Compound  Symmetry  Theory  K [GPa]
tetragonal Sc6AuSr  P4/mmm, no. 123  ML-DFT-r2SCAN  50